film of crystalline W3Mo on amorphous ZrO2 / ML-r2SCAN meta-GGA (remark: a learned potential made the glass; this method failed a lab check) / effective workfunction Φ_eff: 3.99 eV
Sn(TaO3)2 (Pa-3), N on O's site / ML-DD-RSH-CAM (remark: further charges may be stable) / acceptor ionization energy (0/-1): 1.20 eV
Mo3S3F (No. 148), (10-11) slab / ML-r²SCAN+rVV10 / E_vac − EF: 5.35 eV
Ge2BAs (I-42d), As migration by the vacancy mechanism, path: the easiest / ML-HSE06 on a learned potential's paths / Em: 2.34 eV